These notes report only estimates from a machine-learned model of what the named methods would give, not calculations or measurements. Some random noise has been added.

When N on O's site next to interstitial Mo in rutile SnO2 (P42/mnm) is treated with estimated HSE06, the binding energy of the complex (neutral defects, positive if bound) is 3.8 eV.
With the estimated HSE06 functional, the complex binding energy (neutral defects, positive = bound) for a Cl_i-Pt_i pair in sinoite (Si2N2O) works out to 4.3 eV.
Modelling the N vacancy next to Ru substituting for Ga in GaN with estimated HSE06, one finds that the binding energy of the complex (neutral pair from neutral constituents, positive = bound) is 1.5 eV.
For P on O's site next to S on O's site in MgO (Fm-3m), the binding energy (positive if they attract) (between neutral defects) at the estimated HSE06 level of theory is about -0.22 eV.
The estimated HSE06 prediction for the binding energy (positive if they attract) (between neutral defects) of a vacancy of P next to interstitial Cr in zinc-blende InP (F-43m) is 2.1 eV.
The estimated HSE06 functional places the binding energy (positive if they attract) (between neutral defects) for the Co_{i}-Ag_{i} complex in bixbyite diindium trioxide at 0.30 eV.
Applied to an adsorbed W atom paired with P occupying one Se site at nearest-neighbour distance in 1L WSe2, estimated HSE06 gives the neutral-state binding energy as 0.6 eV.
Estimated HSE06 predicts the binding energy (positive if they attract) (between neutral defects) for the Li<sub>Si</sub>-Se<sub>O</sub> complex in zirconium silicate (I4<sub>1</sub>/amd) to be about 5.1 eV.
The binding energy of the complex for neutral defects (positive means attraction) obtained with estimated HSE06 for the Sb–H complex (Sb_S–H_i) in 2H-molybdenum(IV) sulfide (P63/mmc, no. 194) is 1.2 eV.
